Rough figures, taken from calculations and perturbed at random

Calculations on the F interstitial in the first coordination shell of substitutional Nb on the Hf site in monoclinic HfO2 (P21/c) with approximate HSE06 (remark: Nb_Hf–F_i can rearrange into a lower defect) yield a location of ε(-1/-2) above the valence band edge of 4.5 eV.

With approximate HSE06, we obtain for a nearest-neighbor pair of a phosphorus atom occupying a carbon site and chlorine on the carbon site in 4H-SiC a ε(+3/+2) − E_V of 1.68 eV.